ML-BEEF-vdW, on RPBE's structures predicts that the (201) surface of CaNb6Ga in Pm-3 has a CO adsorption energy (BEEF-vdW) of -2.71 eV.
ML-r2SCAN+rVV10 predicts that Y₅As₂PdSe₇ in P6₃/m has a ħω_p of 2.20 eV.
ML-RPBE predicts that a (0001)-oriented Al₃Ti₂C₄ surface in P6₃/mmc has a RPBE ΔE_ads(*N) of -0.34 eV.
ML-HSE predicts that the (101) surface of NH4RbSO4 in Pnma (from the bulk band edges) has a valence band maximum below the vacuum level of 7.08 eV.
ML-r2SCAN+rVV10 predicts that amorphous C63N17Si20 at 3.125 g/cm³ (remark: a learned potential made the glass) has a Young's modulus of 394 GPa.
ML-r2SCAN+rVV10 predicts that BL CuAlP₂Se₆ (remark: this method failed a lab check) has a separation energy per unit area of 0.270 J/m^2.
ML-HSE gives LiTe·H₂O in Pmma a predicted E_gap of 0.44 eV.
ML-r2SCAN+rVV10 gives TeZrOxNy glass (Te:Zr = 89:11, O:N = 50:50) (remark: a learned potential made the glass) a formation energy per atom of -0.72 eV atom⁻¹.
ML-r²SCAN predicts that a (010)-oriented WSr₃N₄ surface in Pmn2₁ (from the bulk band edges) has a valence band maximum below the vacuum level of 2.56 eV.
ML-r²SCAN gives Sr3Bi2TeO9 in P-3c1 an ε(0) of 25.8.
ML-r²SCAN predicts that the germanium(111)–ScSn₂ interface has an interface energy of 0.23 J/m^2.
ML-r²SCAN predicts that a dilute solid solution of zinc in fcc metallic rhodium has a solution energy referenced to the solute's elemental chemical potential of -0.59 eV.
ML-r2SCAN+rVV10 gives Ta₀.₅₁Mg₀.₄₉O₁.₇₆₅ glass (remark: a learned potential made the glass) a formation energy per atom of -3.04 eV atom⁻¹.
ML-r²SCAN gives GaTl₂ScO₆ in R3 a predicted E_gap of 1.23 eV.
ML-r²SCAN gives FrNaHgF6 in P312 a predicted E_gap of 1.20 eV.
ML-r²SCAN predicts that Cd₂CaAs₂ in I4/mcm (evaluated at temperature T = 300 K) has a lattice contribution to thermal conductivity in the isotopically pure limit of 1.25 W/(m·K).
ML-HSE gives the (10-12) surface of SrReO3 in P63/mmc (from the bulk band edges) a valence band maximum below the vacuum level of 4.93 eV.
ML-r2SCAN+rVV10 predicts that the CuPd(110)/rutile-structured iridium oxide (101) interface (remark: this method failed a lab check) has an interface separation energy of 2.30 J/m^2.
ML-r²SCAN predicts that PbY₃Tl₃S₈ in R-3m has an electron effective mass of 0.43 m0.
ML-r2SCAN+rVV10 with HSE06 band edges predicts that P63/mmc Mg(0001) on P3121 Se(10-10) (remark: this method failed a lab check) has an n-type Schottky barrier height of 0.96 eV.
ML-r²SCAN gives V-doped Ti at 550 K a GB segregation free energy of -0.24 eV.
ML-r²SCAN predicts that a (111)-oriented ZrCa₆O₈ surface in Fm-3m has a γ_surf of 1.70 J/m^2.
ML-HSE gives Mg-site Al (Al_Mg) in MgV₂O₆ (magnesium metavanadate) in C2/m (remark: further charges may be stable) a (0/1+) defect level above the top of the valence band of 3.15 eV.
ML-r2SCAN+U predicts that MnNiCa₁₄O₁₆ in P4/mmm (evaluated at temperature T = 300 K) has a lattice contribution to thermal conductivity in the isotopically pure limit of 9.7 W/(m·K).